Surrogate-model predictions for possibly hypothetical materials (not simulated directly)

[ML-DFT (r2SCAN)] tetragonal RaSeS2 in P-42_1m: r²SCAN energy gap without spin-orbit interaction = 1.64 eV
[ML-DFT (r2SCAN)] YAg2SbS4 in P2/m: r²SCAN energy gap without spin-orbit interaction = 0.41 eV